A fitted model's guesses for possibly hypothetical materials.

C₂₀H₁₄F₂N₂ in P2₁/c, No. 14, (001) surface plane, from the bulk band edges by ML-HSE06 hybrid DFT => VBM depth below vacuum 6.1 eV
Sr5Si2P6 in Pbam, (100) surface, from the bulk band edges by ML-r2SCAN+rVV10 => VBM depth below vacuum 2.9 eV